Estimates, from a fitted model

Table. ML-estimated band gap [electron volts].
Li4.2Ag2.8AsS6: 1.98
MoSb0.01Se1.99 (space group P63/mmc): 1.42
thallic arsenate (TlAsO4): 2.87
CuAl0.68Ga0.32Te2: 1.66
Tm0.9Lu0.1Cu3Te3: 0.28
Na3Hg2I6HO19: 3.62
Li1.85Zn0.561Mg0.099Cd0.44SnS4.1: 2.88
Zn0.93Sb0.07O: 3.25
Al2SiSe3: 2.48
Cd0.96Sr0.04Se: 1.86
Sr3Sc2(PO4)4: 5.87
Fe0.05V0.95O2 (space group I41/amd): 0.91
Tl6Pd0.7Mn0.3Te2O10: 2.00
CuPdO3: 1.06
AgIn5S7.7Se0.3: 1.78
Y3FeTeO9: 2.39